# Neural-network predictions for materials that may not exist (not calculations)

## ThTe3 in bilayer form
ML-r²SCAN+rVV10 results
remark: this method failed a lab check
separation work: 0.294 J m⁻²

## FeO(OH) in bilayer form
ML-r²SCAN+rVV10 results
remark: this method failed a lab check
separation work: 0.912 J m⁻²

## Li2Pd(OH)6 in bilayer form
ML-r²SCAN+rVV10 results
remark: this method failed a lab check
separation work: 0.684 J m⁻²

## MnBr2 in bilayer form
ML-r²SCAN+rVV10 results
remark: this method failed a lab check
separation work: 0.195 J m⁻²